Properties predicted by machine learning for materials that may not exist

Task: estimate the ML-r²SCAN+rVV10 result for glassy Ti<sub>0.71</sub>Al<sub>0.29</sub>O<sub>0.87</sub>N<sub>0.657</sub> (remark: a learned potential made the glass).
Answer: formation energy -2.47 eV/atom

Q: What does ML-r²SCAN+rVV10 give for glassy Ti<sub>0.63</sub>Si<sub>0.22</sub>Zr<sub>0.15</sub>O<sub>0.898</sub>N<sub>0.735</sub> (remark: a learned potential made the glass)?
A: The formation energy is -2.42 eV/atom.

Task: estimate the ML-r²SCAN+rVV10 result for amorphous Zr58Ca42 oxide (remark: a learned potential made the glass).
Answer: formation energy -3.53 eV/atom

Q: What does ML-r²SCAN+rVV10 give for glassy Ge<sub>30</sub>Se<sub>27</sub>S<sub>43</sub> (remark: a learned potential made the glass)?
A: The formation energy is -0.23 eV/atom.

Task: estimate the ML-r2SCAN result for a-Co<sub>58</sub>Al<sub>26</sub>B<sub>16</sub> (remark: a learned potential made the glass).
Answer: formation energy -0.13 eV/atom

Q: What does ML-r²SCAN+rVV10 give for glassy Sb<sub>8</sub>Se<sub>36</sub>Te<sub>56</sub> (remark: a learned potential made the glass)?
A: The formation energy is 0.07 eV/atom.

Q: What does ML-r²SCAN+rVV10 give for glassy As<sub>49</sub>Pb<sub>18</sub>Te<sub>33</sub> (remark: a learned potential made the glass)?
A: The formation energy is 0.01 eV/atom.

Task: estimate the ML-r²SCAN+rVV10 result for glassy As<sub>4</sub>La<sub>80</sub>S<sub>16</sub> (remark: a learned potential made the glass).
Answer: formation energy -0.72 eV/atom

Task: estimate the ML-r²SCAN+rVV10 result for glassy 77.3MgO–22.7B<sub>2</sub>O<sub>3</sub> (mol%) (remark: a learned potential made the glass).
Answer: formation energy -2.83 eV/atom

Q: What does ML-r²SCAN+rVV10 give for amorphous Zr59H31Ni10 at 2.079 g/cm³ (remark: a learned potential made the glass)?
A: The formation energy is -0.31 eV/atom.

Q: What does ML-r2SCAN give for a-Co<sub>46</sub>B<sub>37</sub>W<sub>17</sub> (remark: a learned potential made the glass)?
A: The formation energy is 0.00 eV/atom.

Task: estimate the ML-r²SCAN+rVV10 result for glassy As<sub>32</sub>Ge<sub>19</sub>Te<sub>49</sub> (remark: a learned potential made the glass).
Answer: formation energy 0.09 eV/atom

Task: estimate the ML-r²SCAN+rVV10 result for glassy As<sub>39</sub>Te<sub>49</sub>S<sub>12</sub> (remark: a learned potential made the glass).
Answer: formation energy 0.09 eV/atom

Task: estimate the ML-r²SCAN+rVV10 result for amorphous Ga53In47 oxide (remark: a learned potential made the glass).
Answer: formation energy -1.90 eV/atom

Q: What does ML-r²SCAN+rVV10 give for glassy 48.1In<sub>2</sub>O<sub>3</sub>–37HfO<sub>2</sub>–14.8ZnO (mol%) (remark: a learned potential made the glass)?
A: The formation energy is -2.31 eV/atom.

Q: What does ML-r²SCAN+rVV10 give for amorphous As43Ge6Se51 (remark: a learned potential made the glass)?
A: The formation energy is -0.04 eV/atom.

Q: What does ML-r²SCAN+rVV10 give for amorphous Ta83N17 at 2.543 g/cm³ (remark: a learned potential made the glass)?
A: The formation energy is -0.09 eV/atom.

Q: What does ML-r²SCAN+rVV10 give for glassy 47SiO<sub>2</sub>–27ZnO–26TiO<sub>2</sub> (mol%) (remark: a learned potential made the glass)?
A: The formation energy is -2.76 eV/atom.

Task: estimate the ML-r2SCAN result for a-Mo<sub>76</sub>Ni<sub>24</sub> (remark: a learned potential made the glass).
Answer: formation energy 0.25 eV/atom

Task: estimate the ML-r²SCAN+rVV10 result for amorphous Si28Zr28La24Co20 oxide (remark: a learned potential made the glass).
Answer: formation energy -3.24 eV/atom

Task: estimate the ML-r²SCAN+rVV10 result for glassy Hf<sub>0.47</sub>Si<sub>0.39</sub>Pb<sub>0.14</sub>O<sub>0.744</sub>N<sub>0.744</sub> (remark: a learned potential made the glass).
Answer: formation energy -2.22 eV/atom

Q: What does ML-r²SCAN+rVV10 give for glassy 77.3HfO<sub>2</sub>–14.1Ta<sub>2</sub>O<sub>5</sub>–8.6Al<sub>2</sub>O<sub>3</sub> (mol%) (remark: a learned potential made the glass)?
A: The formation energy is -3.50 eV/atom.

Task: estimate the ML-r²SCAN+rVV10 result for glassy Hf<sub>0.49</sub>Al<sub>0.2</sub>P<sub>0.16</sub>Si<sub>0.15</sub>O<sub>1.273</sub>N<sub>0.471</sub> (remark: a learned potential made the glass).
Answer: formation energy -2.76 eV/atom

Q: What does ML-r²SCAN+rVV10 give for glassy 75.4HfO<sub>2</sub>–15.3ZrO<sub>2</sub>–4.4Y<sub>2</sub>O<sub>3</sub>–4.9Al<sub>2</sub>O<sub>3</sub> (mol%) (remark: a learned potential made the glass)?
A: The formation energy is -3.70 eV/atom.